triclinic MgSn₂Sb₂ (magnesium tin antimonide) [P1] by ML-r2SCAN+rVV10 and r2SCAN => maximum polar LO phonon wavenumber 260 cm⁻¹